* Ba4B3 (P-3m1, #164): ML-r2SCAN formation enthalpy -0.15 eV atom⁻¹
* aluminum (Al) (I4_1/amd, #141), dilute Au solute: ML-r2SCAN solution energy relative to the elemental solute -0.46 eV
* a-Ge0.34Si0.04Te0.62: an ML model of a learned potential density 5.21 g/cm^3
* amorphous Si83La14Y3 oxide: an ML model of a learned potential density 2.84 g/cm^3
* CaMgGeIn (Cmc21): ML-r2SCAN predicted E_g 0.00 eV
* film of rhombohedral GeTe (11-20) on orthorhombic TaVO5 (100): ML-r²SCAN+rVV10 with HSE06 band edges valence band step from TaVO5 to GeTe 3.52 eV
* calcium zirconium sulfide (CaZrS3) (Pnma, #62), neutral missing S atom, S-rich conditions: ML-r2SCAN formation energy 3.71 eV
* film of rhombohedral Cs2O (0001) on cubic ZnSe (110): ML-r²SCAN+rVV10 with HSE06 band edges valence band step from ZnSe to Cs2O 2.12 eV
* monolayer ZrS3 on PdBi2: ML-r²SCAN+rVV10 with HSE06 band edges (remark: this method failed a lab check) Schottky barrier to the conduction band 0.06 eV
* MnSr7Ga4Nb4O24 (P-43m): ML-PBE0 (remark: without LO-TO splitting) highest phonon wavenumber at q = 0 (without LO–TO splitting) 850 cm⁻¹
* two-layer Ta3SeO7: ML-r²SCAN+rVV10 (remark: this method failed a lab check) separation work 0.393 J m⁻²
* V3AuGa (P-3), (01-11) surface: ML-r2SCAN WF 4.05 eV
* GaCaF5 (P2_12_12_1, #19), missing Ca atom: ML-HSE06 (remark: further charges may be stable) (1+/0) donor level above the valence band 1.02 eV
* Sn3Mg5(100) surface (Pnma, #62): ML-r²SCAN+rVV10 surface formation energy 0.66 J m⁻²
* PtTlF3 (P2_1/m, #11): ML-HSE06 predicted E_g 2.61 eV
* a-Hf0.38Ga0.34Zr0.28O1.83: ML-r²SCAN+rVV10 (remark: a learned potential made the glass) ΔE_form -3.19 eV atom⁻¹
* Ba3F8 (P21/c), (11-1) surface: ML-r2SCAN E_vac − E_VBM 7.69 eV
* interface of GaAs0.6875P0.3125 with ZnSe0.6875Te0.3125, pseudomorphic on GaAs(110): ML-HSE06 + SOC (remark: this method failed a lab check) conduction band step from GaAs0.6875P0.3125 to ZnSe0.6875Te0.3125 0.14 eV
* K2YNb5O15 (Cmmm): ML-r2SCAN hole effective mass 2.79 m₀
* RuGa deposited on AlGaAs2 (001): ML-r²SCAN with HSE06 band edges (remark: this method failed a lab check) Schottky barrier to the conduction band 1.02 eV
* VRh3 deposited on AlGaAs2 (001): ML-r2SCAN interface energy 0.45 J m⁻²
* ZrCaSi16O34 (Pccm, #49), Ca on the Zr site, Δμ at the growth limit of lowest defect ΔH_f: ML-r²SCAN with HSE06 band edges (remark: further charges may be stable) formation energy (E_F = E_g/2) 0.47 eV
* RuFe3 (Immm, #71): ML-r2SCAN plasma frequency 4.43 eV
* Pt2SnLi9F21 (P2_1/c, #14): ML-r2SCAN (remark: without LO-TO splitting) highest phonon wavenumber at q = 0 (without LO–TO splitting) 659 cm⁻¹